Predictions of a model fitted to DFT for materials that may not exist (not simulated directly):

[ML-DFT-r2SCAN] a-Si0.56B0.37Li0.07O1.71 (remark: a learned potential made the glass): dielectric constant κ (static) = 3.95
[ML-r2SCAN+rVV10 with HSE06 band edges] Cr(110) on BeAl2O4(101) (olivine structure): φ_Bn = 4.01 eV
[ML-r2SCAN+rVV10 with HSE06 band edges] cubic LaRh2 (111)/cubic CdF2 (111) Schottky contact (remark: this method failed a lab check): φ_Bn = 0.11 eV
[ML-r2SCAN+rVV10] a-Se0.53Si0.37In0.1 (remark: a learned potential made the glass): mass density = 3.74 g/cm³